Surrogate-model predictions

| Formula | Space group | System | Theory | Remark | ε(+1/0) − E<sub>v</sub> [eV] |
|---|---|---|---|---|---|
| monoclinic HfO2 | P21/c | Be on Hf's site next to In on Hf's site | surrogate HSE | shallow levels aren't counted | 0.64 |